# Estimates from a network trained on simulations for real and hypothetical materials (not first-principles results)

We ran ML-r2SCAN on VNi6Al [P63/mmc] and found that its 633 nm reflectance is 69.1 %.

We ran ML-r2SCAN on La5Sn4 [C2/m] and found that its 633 nm reflectance is 48.0 %.

When LaNbC2 [P63/mmc] is calculated with ML-r2SCAN, the 633 nm reflectance is 44.8 %.

When Y2Co3Si5 [Ibam] is calculated with ML-r2SCAN, the 633 nm reflectance is 44.1 %.

We ran ML-r2SCAN on Ca8MgNb6Sn5 [P-4] and found that its 633 nm reflectance is 50.3 %.

When Ca2SrPt [Pnma] is calculated with ML-r2SCAN, the 633 nm reflectance is 62.7 %.

When Y9Ag3SnSe10 [P3m1] is calculated with ML-r2SCAN, the 633 nm reflectance is 29.9 %.

When Y2LaCu9 [I213] is calculated with ML-r2SCAN, the 633 nm reflectance is 62.0 %.